Values estimated by a neural network for materials that may not exist (not first-principles results):

* V6Cr2Al (C2/m): ML-r2SCAN plasma frequency 2.37 eV
* SrFeMoO4 (Pmc2_1): ML-r²SCAN+U hole effective mass m<sub>h</sub>* 3.17 mₑ
* film of Ag(110) [Fm-3m] on WB<sub>2</sub>(0001) [P6/mmm]: ML-r²SCAN+rVV10 (remark: this method failed a lab check) separation work 3.08 J m-2
* Na<sub>2</sub>CuTcO<sub>4</sub> (P2/m): ML-r²SCAN+U hole effective mass m<sub>h</sub>* 3.10 mₑ
* Nb6Si (C2/m): ML-r2SCAN plasma frequency 3.33 eV
* (10-14) RbFeSe<sub>2</sub> surface (R-3m): ML-r²SCAN+U+rVV10 IP 4.43 eV
* Sr<sub>2</sub>CuAu<sub>3</sub>Ga<sub>4</sub> (P-4m2): ML-r2SCAN predicted energy gap 0.00 eV
* amorphous Se<sub>8</sub>Si<sub>14</sub>Te<sub>78</sub>: ML-r²SCAN+rVV10 (remark: a learned potential made the glass) mass density (ρ) 5.08 g/cm³
* (01-12) Ca<sub>4</sub>TiV<sub>2</sub>PtO<sub>13</sub> surface (P-3m1): ML-r²SCAN+rVV10 IP 5.95 eV
* MnPt<sub>2</sub>GaGe (P3m1): ML-r2SCAN bulk modulus B<sub>0</sub> 144 GPa
* Ca<sub>4</sub>Rh<sub>7</sub>Ge<sub>6</sub> (Im-3m): ML-r2SCAN enthalpy of formation -0.75 eV/atom
* Co3Ga (P63/mmc): ML-r²SCAN, quasi-harmonic to first order mean linear thermal expansion coefficient at 300 K from r2SCAN 14.1 ×10⁻⁶ K⁻¹
* (11-24) VBeSi surface (P6<sub>3</sub>/mmc): ML-r2SCAN E<sub>vac</sub> − E<sub>F</sub> 4.55 eV
* Sr<sub>4</sub>CaAg (P4/mmm): ML-r2SCAN plasma frequency 2.98 eV
* Hf<sub>2</sub>NbTe<sub>2</sub> (I4/mmm): ML-r²SCAN+rVV10 modulus of elasticity in shear 37.3 GPa
* Pt3ZrSn5 (C2/c), (21-1) surface: ML-r2SCAN E<sub>vac</sub> − E<sub>F</sub> 4.39 eV